Properties predicted by machine learning for real and hypothetical materials

We ran ML-r2SCAN+U on MnGeO3 in R-3 and found that its vib. free energy (100 K) is 69.8 meV atom⁻¹.
We ran ML-r²SCAN on Mg3FeGa3Ge2 in P-62m and found that its spectral extent of optical hyperbolicity is 0.000 eV.